Surrogate-model predictions for known or invented materials

ML-DFT (r2SCAN) gives glassy Al–Si–O–N (23.5 at.% Al, 16.3 at.% Si, 45.2 at.% O and 15.1 at.% N) (remark: a learned potential made the glass) a static dielectric constant of 8.
ML-hybrid DFT (HSE06) predicts that the (12-34) face of trigonal Ba6SrCaNb4O18 (P-3m1, no. 164) (from the bulk band edges) has an ionisation energy of 5.6 eV.